Predictions of a model fitted to DFT for real and hypothetical materials.

ML-r2SCAN+rVV10 with HSE06 band edges run on Al₃Sc (111) deposited on SnO₂ (101) (rutile structure) finished: n-type Schottky barrier = -0.39 eV
ML-r2SCAN+rVV10 with HSE06 band edges run on TiN (001) deposited on LaOBr (001) (matlockite structure) finished: n-type Schottky barrier = 0.48 eV
ML-r2SCAN+rVV10 with HSE06 band edges run on Na (110) deposited on Li₂SiO₃ (100) (lithium metasilicate structure) finished: n-type Schottky barrier = 1.69 eV
ML-r2SCAN+rVV10 with HSE06 band edges run on Sr (001) deposited on AlN (101̄0) (wurtzite structure) finished: n-type Schottky barrier = 2.41 eV
ML-r2SCAN+rVV10 with HSE06 band edges run on TiAl(101) on YVO4(100) (zircon structure) finished: n-type Schottky barrier = 0.28 eV
ML-r2SCAN+rVV10 with HSE06 band edges run on K (110) deposited on SnO2-ended BaSnO₃ (001) (cubic perovskite structure) finished: n-type Schottky barrier = -0.74 eV
ML-r2SCAN+rVV10 with HSE06 band edges run on Pt (111) deposited on BeO (101̄0) (wurtzite structure) finished: n-type Schottky barrier = 6.16 eV
ML-r2SCAN+rVV10 with HSE06 band edges run on Cr (110) deposited on BeO (112̄0) (wurtzite structure) finished: n-type Schottky barrier = 4.85 eV
ML-r2SCAN+rVV10 with HSE06 band edges run on Ir (001) deposited on MgSiN₂ (100) (β-NaFeO2 structure) finished: n-type Schottky barrier = 3.47 eV
ML-r2SCAN+rVV10 with HSE06 band edges run on CuPd(110) on BaO(110) (rock salt structure) finished: n-type Schottky barrier = 1.25 eV
ML-r2SCAN+rVV10 with HSE06 band edges run on NiAl(110) on In2O3(11−20) (corundum structure) finished: n-type Schottky barrier = -0.62 eV
ML-r2SCAN+rVV10 with HSE06 band edges run on TiN (001) deposited on MgTiO₃ (101̄4) (ilmenite structure) finished: n-type Schottky barrier = 0.65 eV
ML-r2SCAN+rVV10 with HSE06 band edges run on Tl(0001) on YOF(0001) (rhombohedral oxyfluoride structure) finished: n-type Schottky barrier = 2.44 eV
ML-r2SCAN+rVV10 with HSE06 band edges run on Cu (111) deposited on Hf-ended SrHfO₃ (010) (orthorhombic perovskite structure) finished: n-type Schottky barrier = 2.58 eV
ML-r2SCAN+rVV10 with HSE06 band edges run on Mo (110) deposited on YF₃ (111) (β-YF3 structure) finished: n-type Schottky barrier = 3.65 eV
ML-r2SCAN+rVV10 with HSE06 band edges run on V (110) deposited on Ta₃N₅ (110) (pseudobrookite structure) finished: n-type Schottky barrier = 0.24 eV
ML-r2SCAN+rVV10 with HSE06 band edges run on Pb (111) deposited on Zr-ended SrZrO₃ (101) (orthorhombic perovskite structure) finished: n-type Schottky barrier = 1.97 eV
ML-r2SCAN+rVV10 with HSE06 band edges run on Cd (0001) deposited on AlN (101̄0) (wurtzite structure) finished: n-type Schottky barrier = 2.79 eV
ML-r2SCAN+rVV10 with HSE06 band edges run on Al (001) deposited on In₂O₃ (011̄2) (corundum structure) finished: n-type Schottky barrier = -0.63 eV
ML-r2SCAN+rVV10 with HSE06 band edges run on CuPd (110) deposited on Al-ended LiAlO₂ (101) (γ-LiAlO2 structure) finished: n-type Schottky barrier = 3.56 eV
ML-r2SCAN+rVV10 with HSE06 band edges run on Ir(001) on YOF(0001) (rhombohedral oxyfluoride structure) finished: n-type Schottky barrier = 4.03 eV
ML-r2SCAN+rVV10 with HSE06 band edges run on Cu₃Au (111) deposited on ZnGa₂O₄ (001) (spinel structure) finished: n-type Schottky barrier = 1.29 eV
ML-r2SCAN+rVV10 with HSE06 band edges run on Au (111) deposited on Sb₂O₃ (100) (valentinite structure) finished: n-type Schottky barrier = 1.55 eV
ML-r2SCAN+rVV10 with HSE06 band edges run on La (001) deposited on TiO₂ (101) (rutile structure) finished: n-type Schottky barrier = 0.34 eV